ML estimates (not simulated directly):

ordered ZnBr<sub>0.5</sub>Cl<sub>1.5</sub> (Pmm2) by ML-r²SCAN+rVV10 -> formation enthalpy -1.30 eV/atom